## Ti2C (001) surface (space group #64)
ML-DFT (r2SCAN) results
surface energy: 2.24 J/m2

## Cs2MgH4 (210) surface (space group #62)
ML-DFT (r2SCAN) results
surface energy: 0.19 J/m2

## Ba2SrSnTe4 (001) surface (space group #10)
ML-r²SCAN+rVV10 results
surface energy: 0.49 J/m2

## SrRhGeN (space group P4/nmm), (112) surface
ML-DFT (PBEsol) results
surface energy: 1.07 J/m2

## Hf3Tc2Pd (11-20) surface (space group #164)
ML-DFT (r2SCAN) results
surface energy: 2.39 J/m2

## VSn2 (101) surface (space group #22)
ML-DFT (r2SCAN) results
surface energy: 0.88 J/m2

## Sr5Al6 (001) surface (space group #12)
ML-DFT (r2SCAN) results
surface energy: 0.54 J/m2

## Tb2SiBSe (11-24) surface (space group #187)
ML-DFT (r2SCAN) results
surface energy: 1.12 J/m2